Estimated by a model fitted to DFT

ML-estimated HSE06 gives a complex of a single Li interstitial and the Li interstitial at nearest-neighbour separation in wurtzite AlN [P63mc] a pair binding energy (Li_i(+1) + Li_i(+1) → Li_i–Li_i(+2)) of -0.38 eV.

surrogate HSE06 predicts that the V_N defect and an empty O lattice site on neighbouring sites in sinoite (Si2N2O) (remark: shallow levels aren't counted) has a +3/+1 thermodynamic level (from VBM) of 0.7 eV.

ML-estimated HSE06 predicts that Ga at a site normally held by Zr in the first coordination shell of one Mn atom in place of a host Zr atom in HfZrO4 [Pc] (an ordered alloy) (remark: shallow levels aren't counted) has a position of the +3/+2 level above the VBM of 0.34 eV.

ML-predicted HSE06 predicts that Zr occupying one W site in the first coordination shell of As occupying one W site in 2H-WSe2 [P63/mmc] has a complex binding energy for total charge -2 of -0.05 eV.

ML-estimated HSE06 gives the Mo_Ti-V_Ti pair carrying total charge -2 in anatase TiO2 a long-range migration barrier of 2.75 eV.

ML-estimated HSE06 predicts that Bi substituting for C immediately neighbouring P on the C sublattice in 4H-SiC has a binding energy (positive if they attract) (between neutral defects) of 0.88 eV.

ML-predicted HSE06 gives Ge on B's site next to interstitial Fe in cubic BN a stabilization energy of the pair in Ge_B(-1) + Fe_i(0) → Ge_B–Fe_i(-1) of 1.84 eV.

estimated HSE06 gives a vacancy of O next to interstitial Cl in bixbyite In2O3 [Ia-3] a binding energy (positive if they attract) (Fermi level at the host's own trapped hole's level) of -0.42 eV.

ML-estimated HSE06 predicts that Li replacing a Ga atom next to Sn at a Ga site in wurtzite GaN [P63mc] has a binding energy (positive if they attract) (Fermi level at mid-gap) of 1.01 eV.

ML-estimated HSE06 gives C on In's site next to interstitial Na in zinc-blende InP (remark: shallow levels aren't counted) a +2/0 charge-state transition energy above the VBM of 0.86 eV.

estimated r2SCAN predicts that the N interstitial in charge state +5 in β-Ga2O3 has a migration barrier of 1.67 eV.

surrogate HSE06 gives the 1NN complex of one Zn atom in an interstitial position with Cl substituting for O in wurtzite ZnO a fixed-charge binding energy for Cl_O(+1) + Zn_i(+2) + 2 e⁻ → Cl_O–Zn_i(+1) of -0.62 eV.

ML-HSE06 gives a complex of Be on the Al site and La replacing an Al atom in theta-Al2O3 a binding energy with the Fermi level at the valence band's top of 0.65 eV.

estimated HSE06 gives Ga replacing a La atom next to a H_i interstitial in hexagonal La2O3 (remark: shallow levels aren't counted) a ε(+1/-1) referenced to the valence band edge of 3.38 eV.

ML-r2SCAN predicts that Ca(i) in charge state +2 in ZrSiO4 (zircon-type) has a long-range migration barrier of 0.22 eV.

ML-estimated HSE06 gives Zn in place of one Sn atom next to interstitial Na in rutile SnO2 (remark: shallow levels aren't counted) a 0/-1 ionization level above the VBM of 0.82 eV.

surrogate HSE06 gives a defect pair of the nitrogen interstitial and the vanadium interstitial in monoclinic hafnia a binding energy Eb for N_i^{-3} + vanadium_i^{0} → (N_i-vanadium_i)^{-3} (energy released on pairing) of 0.61 eV.

ML-HSE06 predicts that the C_O-Y_i pair in C-type Y2O3 has a binding energy associated with C_O(-1) + Y_i(+3) → C_O–Y_i(+2) of 1.94 eV.

ML-HSE06 gives Ca on Sr's site next to interstitial N in tetragonal SrTiO3 (remark: shallow levels aren't counted) a ε(0/-1) above the valence band maximum of 2.21 eV.

ML-estimated HSE06 gives the Be-on-Ga substitution and Ba occupying one In site on neighbouring sites in In0.5Ga0.5As, with In and Ga in alternate (001) planes (the real alloy is mostly random) a binding energy of the 0 complex of 0.59 eV.

surrogate HSE06 predicts that the O_S substitutional defect immediately neighbouring Ag on the W sublattice in 2H-WS2 (remark: shallow levels aren't counted) has a E_C − ε(0/-1) of 1.15 eV.

ML-estimated HSE06 predicts that Hf at a site normally held by Al and Hf occupying one Al site side by side in B3 AlAs (remark: shallow levels aren't counted) has a ε(+2/+1) measured down from the conduction band edge of 0.61 eV.

estimated HSE06 gives a complex of P substituting for La and Ti substituting for Al in rhombohedral LaAlO3 (remark: shallow levels aren't counted) a ε(+1/-1) referenced to the valence band edge of 3.96 eV.

ML-r2SCAN predicts that the -2 state of interstitially diffusing Se in YF3 [Pnma] (orthorhombic) has an activation energy for migration of 1.12 eV.

estimated HSE06 predicts that one P atom in place of a host Te atom paired with Be at a site normally held by Zn at nearest-neighbour distance in zinc-blende ZnTe has a binding energy of the neutral pair of 0.05 eV.

ML-estimated HSE06 gives a defect pair of the vanadium interstitial and C substituting for Zr in m-ZrO$_{2}$ (remark: shallow levels aren't counted) a (+1/−1) transition level below the conduction band of 1.57 eV.

ML-predicted HSE06 predicts that the Mg_Ga-P_Ga pair in zinc-blende GaAs has an energy gain upon Mg_Ga(-1) + P_Ga(+2) → Mg_Ga–P_Ga(+1) of 0.66 eV.

surrogate r2SCAN gives Sb_i in the +5 charge state in GeO2 [P3121] (α-quartz) a migration enthalpy of 1.59 eV.

surrogate r2SCAN gives interstitial Hf atoms [+2] in C [Fd-3m] (diamond-cubic) a migration enthalpy of 2.46 eV.

ML-predicted DFT-HSE06 predicts that a pair made of Lu on the Si site and interstitial vanadium in beta-Si3N4 [P63/m, no. 176] (remark: shallow levels aren't counted) has an acceptor level (0/−) above E_v of 4.24 eV.

ML-HSE06 predicts that Zn on Ge's site next to interstitial Li in germanium has a fixed-charge binding energy (q = -1) of 0.71 eV.

estimated HSE06 predicts that the Ca_Si-Ca_Si complex in α-quartz SiO2 (remark: shallow levels aren't counted) has a transition level above valence band (0/-1) of 3.17 eV.